Q: What does ML-DFT-PBEsol give for SiSbAs [Pbam]?
A: The bulk modulus B is 22.1 GPa.

Task: estimate the ML-r2SCAN+rVV10 result for Ba<sub>3</sub>CsF<sub>4</sub>N<sub>5</sub>Se [P2<sub>1</sub>2<sub>1</sub>2].
Answer: bulk modulus B 37.4 GPa

Q: What does ML-DFT-PBEsol give for TiSc5Se5 [C2/m]?
A: The bulk modulus B is 84 GPa.

Task: estimate the ML-DFT-r2SCAN result for MgTiWO6 [P-31c].
Answer: bulk modulus B 145 GPa